Estimates for ideal, clean interfaces

## NbIr3(100) on top of HfSiO4(101)
estimated r2SCAN+rVV10 results
remark: this method failed a lab check: work of separation
work of separation per unit area: 2.15 J/m2

## Im-3m Fe(110) on Fm-3m LaSe(100)
estimated r2SCAN+rVV10 results
work of separation per unit area: 1.72 J/m2

## Ti3Al(20-21) on top of ThRh3(111)
estimated r2SCAN+rVV10 results
work of separation per unit area: 4.48 J/m2

## BaSrTi2O6(100) [perovskite (110)] on top of Cu2WS4(001)
estimated r2SCAN+rVV10 results
work of separation per unit area: 0.34 J/m2